Formula & Method & Remark & Φ$_{Bn}$ [eV] \\
\hline
TiRh3 on CdSe(0001) & ML-r²SCAN with HSE06 band edges & this method failed a lab check & -0.31 \\
Mo$_3$Ga/GaAs(001) metal-semiconductor junction & ML-r²SCAN with HSE06 band edges & this method failed a lab check & 0.65 \\
V3B2 on ZnTe(110) & ML-r²SCAN with HSE06 band edges & this method failed a lab check & 0.85 \\
Zr$_3$Cu$_4$Si$_2$/GaAs(110) metal-semiconductor junction & ML-r²SCAN with HSE06 band edges & this method failed a lab check & 0.46 \\
RhSi/4H-SiC(000$\bar{1}$) metal-semiconductor junction & ML-r²SCAN with HSE06 band edges & this method failed a lab check & 1.47 \\
PdBi2 on O-terminated diamond(001) & ML-r²SCAN with HSE06 band edges & this method failed a lab check & 2.93 \\
PdSi/GaN(000$\bar{1}$) metal-semiconductor junction & ML-r²SCAN with HSE06 band edges & this method failed a lab check & 0.78 \\
ZrZn on 6H-SiC(000-1) & ML-r²SCAN with HSE06 band edges & this method failed a lab check & 1.28 \\
MgAg/GaN(000$\bar{1}$) metal-semiconductor junction & ML-r²SCAN with HSE06 band edges & this method failed a lab check & 0.83 \\
FeB$_4$/Ge(111) metal-semiconductor junction & ML-r²SCAN with HSE06 band edges & this method failed a lab check & 0.64 \\
Y$_3$Si$_5$/InP(001) metal-semiconductor junction & ML-r²SCAN with HSE06 band edges & this method failed a lab check & 0.11 \\
Nb4N5 on N-terminated diamond(111) & ML-r²SCAN with HSE06 band edges & this method failed a lab check & 1.26 \\